ML estimates for real and hypothetical materials

Al₃HfPdPt₂Zr₂ in Amm2, #38 was studied in ML-DFT-r2SCAN, where its K/μ equals 2.33.
Rb4SrBr6 in R-3c (at 300 K) was studied in ML-r2SCAN+rVV10, where its median group velocity of heat-carrying phonons equals 1.32 km s⁻¹.
Within ML-r2SCAN+SOC, C₉H₇ClBr₂S₂ in P2₁, #4 is found to have a r2SCAN-calculated gap including spin-orbit effects of 2.64 eV.
As₂AuSr in Cmcm, #63 was studied in ML-r2SCAN+rVV10, where its stiffness matrix element C66 equals 16.1 GPa.